Machine-learning estimates, not calculations

ML-predicted HSE gives Ag on Hf's site next to Mg on Hf's site in monoclinic HfO2 [P21/c] a binding energy (positive if they attract) (Ag_Hf(-1) + Mg_Hf(-1) → Ag_Hf–Mg_Hf(-2)) of 1.02 eV.

surrogate HSE gives a N atom occupying an As lattice site adjacent to a P atom occupying a Ga lattice site in zinc-blende gallium monoarsenide [F-43m] a binding energy (positive if they attract) (N_As(0) + P_Ga(+1) → N_As–P_Ga(+1)) of 0.3 eV.

estimated HSE predicts that a F atom occupying a N lattice site adjacent to Be in an interstitial position in alpha-gallium mononitride has a binding energy (positive if they attract) (F_N(+2) + Be_i(+2) → F_N–Be_i(+4)) of -1.8 eV.

estimated HSE predicts that an Y atom occupying an In lattice site adjacent to the O self-interstitial in bixbyite indium sesquioxide [Ia-3] has a binding energy (positive if they attract) (between neutral defects) of 0.48 eV.